Wherever a method is named below, the value is a machine-learned estimate of what it would give, not a calculation or measurement. Some random noise has been added.

Based on ML-r2SCAN, the relaxed film-substrate work of separation for the TiN (001)/Ta-terminated 211 MAX-structured Ta2AlC (0001) stack with H at a dose of 1.3e15 cm^-2 between the layers (remark: not checked against measurements) is estimated at 0.4 J m⁻².
The ML-r²SCAN+rVV10 functional places the relaxed work of separation (cost per unit area of detaching the film, with the impurity on the more favourable face) for a film of Cu (111) on M′-fergusonite-structured YTaO4 (010) with 13.0 atoms/nm² of S at the interface (remark: this method failed a lab check: a work of adhesion's change between two substrates) at 0.43 J m⁻².
For Ir (111) on spinel-structured ZnGa2O4 (001) with 0.71 ML of Si between them (remark: not checked against measurements), we find the ML-r2SCAN relaxed separation energy per unit area to be 0.8 J m⁻².
Result for the interface between Sr (001) and Ti-terminated aluminium diboride-structured TiB2 (0001) containing S at 0.83 monolayer coverage (remark: not checked against measurements), ML-r2SCAN level, relaxed work of separation (impurity left on the energetically preferred surface): 1.6 J m⁻².
Note that the ML-r²SCAN+rVV10 film-substrate work of separation (including relaxation, with the impurity remaining on the surface where it is more stable) for Cu (111)/Ti-terminated aluminium diboride-structured TiB2 (0001) with 8.4e14 atoms/cm² of N between film and substrate (remark: this method has passed no lab check, and failed one on pairs that react) is 2.3 J m⁻².
The ML-r2SCAN number for the work of separation after relaxation of Ag (111) deposited over 5.2e14 O atoms per square centimetre on Zr-terminated orthorhombic perovskite-structured CaZrO3 (010) (remark: not checked against measurements) is 1.22 J m⁻².
Property: work of separation (relaxed, with the impurity staying on whichever surface gives the lower energy); system: the interface between In (101) and B-terminated aluminium diboride-structured TaB2 (0001) containing 9.4e14 Mn atoms per square centimetre (remark: not checked against measurements); ML-r2SCAN value: 2.2 J m⁻².
This section concerns Cu (111) on Ti-terminated 211 MAX-structured Ti2SC (0001) with O at 9.7 atoms per nm² between them (remark: this method has passed no lab check, and failed one on pairs that react), whose interfacial work of separation in ML-r²SCAN+rVV10 is 1.1 J m⁻².
ML-r2SCAN predicts the relaxed work of separation (impurity left on the energetically preferred surface) for the RuAl (110)-on-Re-terminated rhenium diboride-structured ReB2 (0001) interface carrying an amount of Mg equivalent to 2/3 ML (remark: not checked against measurements) to be about 2.81 J m⁻².
Based on ML-r2SCAN, the interfacial work of separation for W (110) on N-terminated TaN (10-12) (tungsten carbide type) with 1.1e15 P atoms per square centimetre between them (remark: not checked against measurements) is estimated at 1.43 J m⁻².
The ML-r2SCAN value of the relaxed work of adhesion for the Cr (110)/rock salt-structured VC (001) junction incorporating S impurities at 1.0e15 cm⁻² (remark: not checked against measurements) is 0.02 J m⁻².
ML-r²SCAN+rVV10 work of separation (relaxed separated slabs minus the joined interface, per unit area, with the impurity on its preferred side) for the Bi (0001)/Mo-terminated cubic perovskite-structured SrMoO3 (001) boundary decorated with 1/2 ML of O (remark: this method has passed no lab check, and failed one on pairs that react): 0.7 J m⁻².
The film-substrate work of separation (including relaxation, with the impurity remaining on the surface where it is more stable) that ML-r2SCAN assigns to the Cu (111)/In2O3 (0001) (corundum type) interface with a sheet density of 1.3e15 F atoms per cm² (remark: not checked against measurements) is 0.5 J m⁻².
For the RuAl (110)/rhenium diboride-structured ReB2 (11-20) stack with C at an areal density of 4.0 nm^-2 between the layers (remark: this method has passed no lab check, and failed one on pairs that react), we find the ML-r²SCAN+rVV10 film-substrate work of separation (including relaxation, with the impurity remaining on the surface where it is more stable) to be 4.6 J m⁻².
For a system consisting of a film of Ag (111) on orthorhombic perovskite-structured LaInO3 (010) with 10.3 O atoms per square nanometre at the interface (remark: not checked against measurements), the ML-r2SCAN film-substrate work of separation (including relaxation, with the impurity remaining on the surface where it is more stable) is 1.3 J m⁻².
